Estimates, from a fitted model

Columns: ML-estimated Debye characteristic temperature [kelvins]; ML-estimated highest phonon frequency [cm-1]
Ge0.9Zr0.1 | 341, 263
Bi₁₄Ru₃ (No. 70) | 125, 165
Ho₅Te₃ | 194, 161
Yb₂SnPd₂ (No. 127) | 189, 179
Hf0.03Nb0.97 | 267, 220
La₃Si₃Mo₂Ru₉W₁₄ | 297, 381
BaCo₂O₄ | 342, 727
Fe4Si2PRh | 453, 434
TmRu₃Si₂ | 405, 429
Al0.8In0.2P4Ti8 | 471, 460
Zn₃CoNi₄P₃F₇ | 378, 550
PrV₆Sn₆ | 388, 317
BaCo₂Sb₂ | 247, 241
Ce₃Bi₄O₃ | 190, 344
Ag₃PZn₂O₆ | 276, 981
Y₂Si₂Au | 355, 355
Au₀.₆₇Pt₀.₃₃Te₂ | 182, 167
ScTiNb | 290, 249
Y₄O₄P₃ | 413, 597
CaO₂ | 556, 897
Ba₀.₅Ca₀.₅P₃ | 311, 475
Ce₃Be₃₉Sn₄Au | 612, 824
RuC₂ (No. 59) | 706, 1024
LaIrIn₄Si₂ | 256, 324